Approximate values: calculated results with some random noise added.

For the Al-F pair (Al_{Ti}–F_{O}) in anatase (TiO₂), the approximate r2SCAN meta-GGA pairing energy (Al_{Ti}⁻¹ + F_{O}⁺¹ → (Al_{Ti}–F_{O})⁰, energy cost of separating the pair) is 0.07 eV.
Here the Gibbs free energy of grain boundary segregation for Bi dissolved in Au at 750 K is given by approximate r2SCAN meta-GGA as -0.4 eV.
In approximate r²SCAN with HSE06 band edges, the p-type SBH associated with the interface between MoSi₂ and GaAs (001) (remark: this method failed a lab check: a barrier's change between two contacts on one III–V crystal; this method failed a lab check: a barrier's change between two nitrides or other such compounds on Si or Ge) is about 0.9 eV.
For C on S's site next to N on S's site in 2H-WS2 (P63/mmc) (remark: C_S–N_S(-2) has its parts in two layers), approximate r2SCAN meta-GGA gives the (-1/-2) defect level above the top of the valence band as about 0.81 eV.
Result for a largely disordered Cd/a-Al₂O₃ gate stack, with 4.5 O/nm² at the interface (remark: a learned potential made the glass), approximate r2SCAN meta-GGA level, unrelaxed work of separation: about 2.9 J/m^2.
Going by approximate HSE06 hybrid DFT, the pairing energy (Fermi energy at mid-gap, energy cost of separating the pair) for the H-N pair (Hᵢ–Nᵢ) in 2H-AlN should be 2.6 eV.
Based on approximate HSE06 hybrid DFT, the pairing energy (neutral pair from neutral constituents, energy cost of separating the pair) for the Li-Mg pair (Li_{Zn}–Mg_{Zn}) in zincite (ZnO) (remark: a level of Li_Zn(0) may be missing; Li_Zn probably holds its hole too weakly here) is estimated at about 0.2 eV.
What does approximate HSE06 + spin-orbit coupling give for the E_seg relative to the bulk of As substituting for Si on the film side of the interface between Si and amorphous Ti₀.₅₀Si₀.₅₀ (sample 1, site 8, coordinated by 7 Ti and 1 Si)? -0.96 eV.
Within approximate HSE06 hybrid DFT, the highest TS energy among impurity hops for B-vacancy-assisted migration of B-site Sn in zinc-blende BAs (#216, q = -2) (remark: The r2SCAN search in 216 sites also met a path whose top is at only about 3.6 eV) comes to about 1.55 eV.
Approximate PBE0 | the C-Si pair (C_{O}–Si_{Hf}) in monoclinic HfO₂ (#14) | pairing energy (C_{O}⁺² + Si_{Hf}⁰ → (C_{O}–Si_{Hf})⁺², energy cost of separating the pair) | about 3.50 eV
With the approximate r2SCAN meta-GGA functional, the relative energy of the most stable configuration found at 4.52 Å separation (q = -2, closest pair set to zero) for the Pt-vacancy pair (Pt_{Si}–Va_{Si}) in diamond cubic Si (#227) works out to 3.18 eV.
